Surrogate-model predictions

{"formula": "4H-SiC", "case": "H interstitial beside a Ba atom occupying a C site", "xc": "surrogate HSE06", "remark": "shallow levels aren't counted", "0/-1 level, VBM-referenced [eV]": 1.79}
{"formula": "monoclinic HfO2", "sg": "P21/c", "case": "1NN complex of As on the O sublattice with La at a site normally held by Hf", "xc": "estimated HSE06", "remark": "shallow levels aren't counted", "0/-1 charge-state transition energy above the VBM [eV]": 2.81}